{"formula": "Bi2Se6Sr3", "sg": "Cmcm, #63", "xc": "ML-r2SCAN+rVV10", "K0 [GPa]": 46.3}
{"formula": "GaMgPd2", "sg": "Pma2, #28", "xc": "ML-r2SCAN+rVV10", "K0 [GPa]": 132}